# Learned estimates of DFT results (not first-principles results)

ML-r2SCAN run on NiH2As2O7 (C2/c) finished: DOS effective mass m*_DOS (holes) = 9.3 mₑ
ML-r2SCAN run on H₇Mg₂Nd (P4₁2₁2, No. 92) finished: c-axis electron effective mass = 1.60 mₑ